Estimated by a model fitted to DFT

Formula & Space group & System & Theory & Result \\
\hline
α-Al$_2$O$_3$ & - & Ga$_{\mathrm{Al}}$–N$_{\mathrm{i}}$ complex & estimated DFT-HSE06 & binding energy (positive if they attract) (Fermi level at the valence band's top) 0.15 eV \\
rutile (TiO$_2$) & - & Si$_{\mathrm{Ti}}$–C$_{\mathrm{i}}$ complex & surrogate DFT-HSE06 & binding energy (positive if they attract) (between neutral defects) 0.63 eV \\
HfSiO$_4$ & I4$_1$/amd & Cd$_{\mathrm{Si}}$–Sc$_{\mathrm{Si}}$ complex & ML-DFT-HSE06 & binding energy (positive if they attract) (Fermi level at the valence band's top) 0.09 eV \\
ZnGaInO$_4$ & P2/m & Ga$_{\mathrm{In}}$–Ga$_{\mathrm{Zn}}$ complex, an ordered alloy & estimated DFT-HSE06 & binding energy (positive if they attract) (Ga_In(0) + Ga_Zn(+1) → Ga_In–Ga_Zn(+1)) 0.08 eV \\
wurtzite AlN & P6$_3$mc & S$_{\mathrm{N}}$–W$_{\mathrm{Al}}$ complex & ML-estimated DFT-HSE06 & binding energy (positive if they attract) (S_N(+1) + W_Al(+2) → S_N–W_Al(+3)) -1.1 eV \\
zinc-blende GaSb & F-43m & Se$_{\mathrm{Sb}}$–Te$_{\mathrm{Sb}}$ complex & ML-predicted DFT-HSE06 & binding energy (positive if they attract) (between neutral defects) 0.05 eV \\
2H-WSe$_2$ & P6$_3$/mmc & Na$_{\mathrm{W}}$–Li$_{\mathrm{i}}$ complex & estimated DFT-HSE06 & binding energy (positive if they attract) (Fermi level at mid-gap) 1.2 eV \\
zinc-blende BN & - & W$_{\mathrm{B}}$–H$_{\mathrm{i}}$ complex & estimated DFT-HSE06 & binding energy (positive if they attract) (Fermi level at the valence band's top) -1.45 eV \\
diamond-cubic Ge & Fd-3m & C$_{\mathrm{Ge}}$–Te$_{\mathrm{Ge}}$ complex & estimated DFT-HSE06 & binding energy (positive if they attract) (Fermi level at mid-gap) -0.21 eV \\
β-Ga2O3 & C2/m & Cu on Ga's site next to interstitial H & estimated DFT-HSE06 & binding energy (positive if they attract) (Fermi level at the conduction band's bottom) 1.46 eV \\
zinc-blende GaP & F-43m & Li$_{\mathrm{Ga}}$–V$_{\mathrm{Ga}}$ complex & estimated DFT-HSE06 & binding energy (positive if they attract) (between neutral defects) 1.35 eV \\
3C-SiC & F-43m & vanadium (V, which isn't a vacancy) on Si's site next to interstitial Co & surrogate DFT-HSE06 & binding energy (positive if they attract) (vanadium_Si(-1) + Co_i(+1) → vanadium_Si–Co_i(0)) 1.16 eV \\
bixbyite In$_2$O$_3$ & - & Sr$_{\mathrm{In}}$–Ti$_{\mathrm{In}}$ complex & surrogate DFT-HSE06 & binding energy (positive if they attract) (Sr_In(-1) + Ti_In(+1) → Sr_In–Ti_In(0)) 0.63 eV \\
cubic Y$_2$O$_3$ & - & Mg$_{\mathrm{Y}}$–C$_{\mathrm{i}}$ complex & ML-predicted DFT-HSE06 & binding energy (positive if they attract) (Mg_Y(-1) + C_i(0) → Mg_Y–C_i(-1)) 0.69 eV \\
monoclinic HfO$_2$ & P2$_1$/c & Ag$_{\mathrm{Hf}}$–In$_{\mathrm{Hf}}$ complex & surrogate DFT-HSE06 & binding energy (positive if they attract) (Ag_Hf(0) + In_Hf(0) → Ag_Hf–In_Hf(0)) 0.82 eV \\
c-Si & - & H$_{\mathrm{i}}$–Li$_{\mathrm{i}}$ complex & estimated DFT-HSE06 & binding energy (positive if they attract) (H_i(+1) + Li_i(+1) → H_i–Li_i(+2)) -0.31 eV \\